Neural-network predictions

Formula & Symmetry & Case & Functional & Remark & Trap level E$_{t}$ − E$_{v}$ (+/0) [eV] \\
\hline
cubic ordered Ga$_{0.875}$In$_{0.125}$As & F$\bar{4}$3m, No. 216 & point defect As$_\text{In}$ & ML-HSE06 & further charges may be stable & 0.8 \\
monoclinic Mg$_{2}$HfO$_{4}$ (magnesium hafnium oxide) & C2/m, No. 12 & point defect F$_\text{O}$ & ML-r²SCAN with HSE06 band edges & further charges may be stable & 4.9 \\